compound, functional, remark, electron injection barrier [eV]
Nb (110)/LaSb5O12 (10-14) interface, ML-r2SCAN+rVV10 with HSE06 band edges, this method failed a lab check, 0.99